# Output of a DFT surrogate for known or invented materials

Formula  Space group  Theory  Predicted band gap [eV]
monoclinic Sc4Zr4C6Bi  No. 10  ML-r²SCAN  0.0